Learned estimates of DFT results for real and hypothetical materials

formula & symmetry & theory & result \\
\hline
monoclinic TmV$_3$O$_9$ & P2$_1$/m & ML-r2SCAN & lattice contribution to the thermal conductivity at 300 K (directional average, single isotope per element, r2SCAN + BTE) 2.9 W/mK \\
triclinic C$_{15}$H$_{18}$N$_4$ & P$\bar{1}$ & ML-r2SCANh & static ε$_r$ 3.8 \\